Machine-learning estimates:

Calculations on C<sub>10</sub>H<sub>16</sub>Cu<sub>3</sub>N<sub>10</sub>Zn in P-1, No. 2 with ML-r2SCAN+rVV10 shifted to the HSE06 gap yield a Abbe number of 33.5.